These calculated values have been blurred a little, so none is exact.

Method: approximate HSE; property: segregation energy (from the interior of In0.5Al0.5P); structure: an interfacial Fe impurity occupying the Al, Ga or In site in the In<sub>0.5</sub>Al<sub>0.5</sub>P-on-In<sub>0.5</sub>Ga<sub>0.5</sub>P(001) heterostructure (1.55 x 10^14 cm^-2); value: -0.09 eV.
We consider interstitial H at the Al<sub>0.25</sub>Ga<sub>0.75</sub>N/GaN(0001) interface (2.85 x 10^14 cm^-2), for which the approximate r²SCAN segregation energy (from the interior of GaN) is 0.09 eV.
Note on Se in place of As at the interface of In0.5Al0.5As on In0.5Ga0.5As(001) (1.44×10¹⁴ per cm²): segregation energy (from the interior of In0.5Al0.5As) with approximate r²SCAN is about -0.2 eV.
In the case of substitutional B on Ge or Si sites at the Si<sub>0.75</sub>Ge<sub>0.25</sub>/Si(110) interface (1.19 x 10^14 cm^-2) (remark: the alloy is an ordered stand-in), the segregation energy (from the interior of Si0.75Ge0.25) from approximate r²SCAN is 0.06 eV.
If approximate r²SCAN is used for substitutional In on Ge or Si sites at the Si<sub>0.5</sub>Ge<sub>0.5</sub>/Si(111) interface (1.95 x 10^14 cm^-2) (remark: the alloy is an ordered stand-in), the resulting segregation energy (from the interior of Si) is about -0.3 eV.
